Hf3SnO8 (space group Immm, no. 71); ML-r²SCAN; bulk modulus B: 221 GPa
KSi2As3 (space group C2/c); ML-r²SCAN; bulk modulus B: 35.5 GPa
PbGeSe2 (space group Pm, no. 6); ML-r²SCAN+rVV10; bulk modulus B: 36.0 GPa
HoVB4 (space group I4/m, no. 87); ML-GGA-PBEsol; bulk modulus B: 218 GPa